Machine-learning estimates, not calculations

| compound | symmetry | system | method | remark | result |
|---|---|---|---|---|---|
| HfSiO4 | I4_1/amd | complex formed by a substitutional phosphorus impurity at the oxygen site and a substitutional carbon impurity at the silicon site | surrogate hybrid DFT (HSE06) | shallow levels aren't counted | (1+/1−) level relative to the valence band maximum 3.22 eV |
| ferroelectric orthorhombic HfO2 | - | complex formed by the vanadium interstitial and a hafnium-on-oxygen antisite defect | estimated hybrid DFT (HSE06) | shallow levels aren't counted | (2−/3−) level relative to the valence band maximum 5.46 eV |
| bixbyite In2O3 | Ia-3 | complex formed by a substitutional selenium impurity at the oxygen site and a substitutional selenium impurity at the oxygen site | ML-hybrid DFT (HSE06) | shallow levels aren't counted | (2+/0) level relative to the valence band maximum 1.62 eV |
| rhombohedral LaAlO3 | R-3c | Ag on Al's site next to Re on Al's site | ML-hybrid DFT (HSE06) | shallow levels aren't counted | (3+/2+) level relative to the valence band maximum 0.82 eV |
| zinc-blende InP | - | complex formed by a substitutional tin impurity at the indium site and a substitutional sodium impurity at the indium site | ML-estimated hybrid DFT (HSE06) | shallow levels aren't counted | (0/1−) level relative to the valence band maximum 0.15 eV |
| rutile (TiO2) | - | complex formed by a substitutional magnesium impurity at the titanium site and a substitutional fluorine impurity at the oxygen site | ML-estimated hybrid DFT (HSE06) | shallow levels aren't counted | (1−/2−) level relative to the valence band maximum 3.19 eV |
| monoclinic ZrO2 | P21/c | Mo on Zr's site next to P on O's site | estimated hybrid DFT (HSE06) | shallow levels aren't counted | (7+/5+) level relative to the valence band maximum 1.79 eV |
| 2H-WS2 | P63/mmc | Ta on W's site next to Y on W's site | surrogate hybrid DFT (HSE06) | shallow levels aren't counted | (0/1−) level relative to the valence band maximum 0.21 eV |